Values estimated by a neural network (not first-principles results)

[ML-r²SCAN] monoclinic Hf₃N₆Y₂ (space group No. 12): static permittivity = 76